{"compound": "K3IrTa2O8", "space_group": "P-3m1", "method": "ML-DFT-r2SCAN", "ab-plane hole mass [mₑ]": 4.8}